# Estimates from a network trained on simulations for possibly hypothetical materials (not calculations)

Q: What does ML-r²SCAN+rVV10 give for Al(110) on ZrRh3(111) (remark: this method failed a lab check)?
A: The work of separation W_sep is 4.53 J/m².

Task: estimate the ML-r²SCAN+rVV10 result for I4mm Pb2ZrTiO6(110) [perovskite (100)] on Pmmn Cu3Al(001) (remark: this method failed a lab check).
Answer: work of separation W_sep 1.53 J/m²

Q: What does ML-r²SCAN+rVV10 give for Li2Se(111) on ZrSiO4(100) (remark: this method failed a lab check)?
A: The work of separation W_sep is 0.63 J/m².

Q: What does ML-r²SCAN+rVV10 give for Pd3Te2(010) on BAs(110) (remark: this method failed a lab check)?
A: The work of separation W_sep is 1.43 J/m².

Task: estimate the ML-r²SCAN+rVV10 result for TiGe2(111) on LaInO3(001) (remark: this method failed a lab check).
Answer: work of separation W_sep 1.40 J/m²

Q: What does ML-r²SCAN+rVV10 give for AuZn(111) on V3Sn(100) (remark: this method failed a lab check)?
A: The work of separation W_sep is 3.09 J/m².

Q: What does ML-r²SCAN+rVV10 give for AgGaSe2(110) on hexagonal GaN(10-10) (remark: this method failed a lab check)?
A: The work of separation W_sep is 1.15 J/m².

Task: estimate the ML-r²SCAN+rVV10 result for ScNiSb(110) on tetragonal GeO2(110), coincidence cell 2 (remark: this method failed a lab check).
Answer: work of separation W_sep 1.54 J/m²

Q: What does ML-r²SCAN+rVV10 give for SrN6(001) on CdSnP2(100) (remark: this method failed a lab check)?
A: The work of separation W_sep is 0.49 J/m².

Task: estimate the ML-r²SCAN+rVV10 result for ZnPtF6(01-12) on AgI(110) (remark: this method failed a lab check).
Answer: work of separation W_sep 0.21 J/m²

Task: estimate the ML-r²SCAN+rVV10 result for NiSi(001) on monoclinic Al2O3(100) (remark: this method failed a lab check).
Answer: work of separation W_sep 0.66 J/m²

Q: What does ML-r²SCAN+rVV10 give for P63/mmc Ti(0001) on P-3m1 Nd2O3(0001) (remark: this method failed a lab check)?
A: The work of separation W_sep is 2.34 J/m².